Properties predicted by machine learning for possibly hypothetical materials (not simulated directly).

We ran ML-HSE06 on a SrY2Ti2Ga2Se7O4(-113) slab in P-1 (from the bulk band edges) and found that its VBM depth below vacuum is 6.17 eV.